{"formula": "Gd15BiO24", "sg": "R3", "xc": "ML-DFT-HSE06", "estimated band gap [eV]": 4.30}